Estimated by a model fitted to DFT

{"compound": "tetragonal OSn", "system": "diffusion of oxygen-site carbon via oxygen vacancies, q = -2", "method": "surrogate r²SCAN", "migration barrier [eV]": 2.05}